Please note that all values here are machine-learned estimates of the indicated method's results, not actual calculations or measurements. Some random noise has been added.

Within surrogate HSE06, the binding energy (drop in energy from two distant neutral defects to one neutral pair) for an extra Mo atom between lattice sites with S at an interstitial site as its nearest neighbour in Ge comes to 1.2 eV.
Surrogate HSE06 | a pair of adjacent defects in SiGe, ordered as zinc blende (the real alloy is random) comprising Ni on the Si sublattice and one Pt atom in place of a host Si atom | association energy (energy released on pairing, with all species neutral) | 0.0 eV
Here the defect-defect binding energy for Re at a site normally held by Ge and Sb on the Si sublattice side by side in SiGe (F-43m) (remark: all defects neutral) is given by surrogate HSE06 as 1.6 eV.
The surrogate HSE06 prediction for the full dissociation energy (cost of separating the cluster into a vacancy and individual dopants, all neutral) of the vacancy-dopant cluster As3MgV in Si is 7.8 eV.
We report the surrogate HSE06 binding energy (drop in energy from two distant neutral defects to one neutral pair) for one Te atom in place of a host Si atom adjacent to the Fe interstitial in Si as about 0.10 eV.
In the case of a vacancy whose nearest neighbours include three Be in germanium, the total association energy (energy released when the vacancy and all dopants come together, all species neutral) from surrogate HSE06 is about 1.9 eV.
